Estimates, from a fitted model

For each compound: ML-estimated bandgap [eV]; ML-estimated average atomic volume [Å^3]; ML-estimated formation energy [eV per atom]; ML-estimated Young's modulus E [GPa]
Nd6Al2SiS14: 2.7, 22.2, -1.97, 80
Er3ONSe2: 2.3, 20.1, -2.53, 120
CaBiO2Br (space group I4/mmm, no. 139): 3.4, 19.95, -2.09, 56
BaLa2S2F4: 3.5, 19.19, -3.65, 100
FeSb2S4Br: 1.2, 23.5, -0.44, 38
HfCd3S2Cl6 (space group P21/c, no. 14): 3.5, 24.9, -1.46, 32
InAs0.08N0.92: 0.74, 16.03, -0.09, 140
La0.2Y1.8NiMnO6: 1.7, 11.05, -2.85, 200
CsSn0.8Ge0.2Br3: 1.9, 38.1, -1.35, 21
K2InGaTe4: 1.6, 33.0, -0.81, 29
LiBi3PbSe6: 0.35, 27.1, -0.48, 53
CdIn4P4Se (space group R3m): 1.3, 25.9, -0.42, 76
Cs3Ba3HgBr11: 4.1, 39.5, -2.11, 20
Sn2SbO2F3: 2.9, 17.78, -1.98, 40
La3FeO6: 3.1, 15.41, -3.27, 130
Na3DyTb2Se6: 2.9, 25.6, -1.90, 64
CsBiAg2Cl6: 2.6, 28.6, -1.15, 22
RbAg2TeS6: 2.0, 25.4, -0.32, 29
HTi2N3: 1.7, 9.77, -1.24, 210
K2Ho2Ti3O10: 3.4, 12.57, -3.32, 190
Mg0.1Ni0.9O: 3.9, 9.19, -1.42, 230
Nb2SiSe4: 0.68, 21.2, -0.92, 100
CsPrMo1.88Se0.12O8: 3.6, 16.54, -2.47, 60
AlBiP2S6: 1.9, 23.0, -0.57, 37
Sb0.1Te0.9O2 (space group P41212): 3.4, 14.68, -1.16, 55
RbZnCO3F (space group P-6m2, no. 187): 6.2, 13.91, -2.07, 69
CsLa3GeO7: 4.9, 17.18, -3.15, 100
CsSrAsS4: 2.9, 29.1, -1.19, 25
Ag0.65Bi0.135Sb0.315I2: 1.7, 37.0, -0.33, 19
Li0.53Ag0.47GaS2: 3.2, 20.6, -0.95, 60
Yb0.02In0.98BO3: 4.5, 10.42, -2.37, 190
Mg2As0.56P1.44O7: 6.7, 11.07, -2.70, 160